Surrogate-model predictions

| Formula | Functional | W_sep [J m⁻²] |
|---|---|---|
| I-4 Ni3P(101) on Fm-3m Cu(111) | ML-estimated r2SCAN+rVV10 | 3.2 |
| Imm2 SrSi6N8(100) on I41/a HfGeO4(001) | ML-estimated r2SCAN+rVV10 | 2.7 |